In place of calculations or measurements, all entries below give a machine-learned model's estimate of what the named method would yield. Some random noise has been added.

Next is silver(111)/dititanium nitride (101) (anti-rutile structure) with S at a dose of 5.3e14 cm^-2 between film and substrate (remark: this method has passed no lab check, and failed one on pairs that react), where ML-predicted r2SCAN+rVV10 puts the relaxed work of adhesion at 1.1 J/m².
For the separation energy per unit area (after relaxation, impurity kept on the side that minimizes the energy) for the gold(111)/titanium monosilicide (001) (FeB structure) interface with an amount of Cr equivalent to 0.57 ML (remark: this method has passed no lab check, and failed one on pairs that react), the ML-predicted r2SCAN+rVV10 value is 3.60 J/m².
The ML-predicted r2SCAN+rVV10 number for the work of separation after relaxation of lead(001) on TiO2-terminated strontium titanate (001) (cubic perovskite structure) with 1.89 ML of Zr trapped beneath the film (remark: this method failed a lab check: a work of adhesion's change between two substrates) is 2.41 J/m².
ML-predicted r2SCAN+rVV10 | the interface between silver(001) and tellurium dioxide (101) (paratellurite structure) containing a sheet density of 1.0e15 Cl atoms per cm² (remark: this method failed a lab check: a work of adhesion's change between two substrates) | relaxed work of separation (impurity left on the energetically preferred surface) | about 0.30 J/m²
The interfacial work of separation for pentatitanium trisilicide (10-10) (Mn5Si3 structure) coated with tungsten(110), with Mn at a dose of 1.1e15 cm^-2 at the boundary (remark: this method has passed no lab check, and failed one on pairs that react), according to ML-predicted r2SCAN+rVV10, is about 4.88 J/m².
Next is a film of gold(001) on iridium monosilicide (011) (MnP structure) with a sheet density of 8.5e14 F atoms per cm² at the interface (remark: this method has passed no lab check, and failed one on pairs that react), where ML-predicted r2SCAN+rVV10 puts the work of separation at 0.4 J/m².
Our ML-predicted r2SCAN+rVV10 estimate of the film-substrate work of separation (including relaxation, with the impurity remaining on the surface where it is more stable) for the silver(111)/vanadium disilicide (11-21) (C40 structure) interface after the addition of B at an areal density of 1.9 nm^-2 (remark: this method has passed no lab check, and failed one on pairs that react) is about 2.11 J/m².
When an interface holding C at a dose of 1.1e15 cm^-2 between Pt₃Sn(111) and indium tantalate (010) (wolframite structure) (remark: not checked against measurements) is treated with ML-predicted DFT-r2SCAN, the film-substrate work of separation (including relaxation, with the impurity remaining on the surface where it is more stable) is about 0.52 J/m².
The table lists the ML-predicted DFT-r2SCAN work of separation (relaxed separated slabs minus the joined interface, per unit area, with the impurity on its preferred side) for nickel(001) on alumina(11-20) (corundum structure) with a sheet density of 1.1e15 H atoms per cm² between them (remark: not checked against measurements) as 0.7 J/m².
ML-predicted DFT-r2SCAN predicts the relaxed work of separation (impurity left on the energetically preferred surface) for titanium nitride (001) on hafnium monosilicide (111) (FeB structure) with S at an areal density of 2.1 nm^-2 where the two meet (remark: not checked against measurements) to be about 0.97 J/m².
When the indium(101)/barium tungstate (001) (scheelite structure) interface after the addition of P at 1.25 monolayer coverage (remark: this method failed a lab check: a work of adhesion's change between two substrates) is treated with ML-predicted r2SCAN+rVV10, the impurity-modified work of separation is 0.5 J/m².
The relaxed film-substrate work of separation for Al-terminated vanadium aluminum carbide (0001) (211 MAX structure) coated with indium(101), with 4.6e14 atoms/cm² of F at the boundary (remark: not checked against measurements), according to ML-predicted DFT-r2SCAN, is about 0.8 J/m².
This section concerns the silver(111)/palladium silicide (10-11) (Fe2P structure) stack with 8.2 atoms/nm² of B between the layers (remark: this method has passed no lab check, and failed one on pairs that react), whose work of adhesion (energy per area to part the interface into relaxed surfaces, leaving the impurity where the energy is lower) in ML-predicted r2SCAN+rVV10 is about 1.86 J/m².
Result for the thallium(0001)-on-SnO2-terminated barium stannate (001) (cubic perovskite structure) interface carrying a sheet density of 2.5e14 C atoms per cm² (remark: not checked against measurements), ML-predicted DFT-r2SCAN level, relaxed separation energy per unit area: 0.2 J/m².
Checked the ML-predicted DFT-r2SCAN relaxed work of separation (cost per unit area of detaching the film, with the impurity on the more favourable face) for the calcium(111)/Ti-terminated Ti₂AlC(0001) (211 MAX structure) stack with a sheet density of 4.1e14 O atoms per cm² between the layers (remark: not checked against measurements) and got about 1.7 J/m².
If you need the separation energy per unit area (after relaxation, impurity kept on the side that minimizes the energy) for dinickel boride (112) (CuAl2 structure) covered first with N at a coverage of 1/4 ML and then with silver(111) (remark: not checked against measurements), ML-predicted DFT-r2SCAN gives about 1.5 J/m².
The ML-predicted r2SCAN+rVV10 data give the film-substrate work of separation (including relaxation, with the impurity remaining on the surface where it is more stable) for Ta-terminated tantalum nitride (0001) (ε-TaN structure) coated with nickel(001), with 3.2 atoms of H per square nanometre at the boundary (remark: this method has passed no lab check, and failed one on pairs that react) as about 4.74 J/m².
The short answer is that the ML-predicted r2SCAN+rVV10 work of separation after relaxation for tin(100) on platinum silicide (111) (MnP structure) with Cl impurities at 4.5e14 cm⁻² trapped beneath the film (remark: this method has passed no lab check, and failed one on pairs that react) is 0.8 J/m².
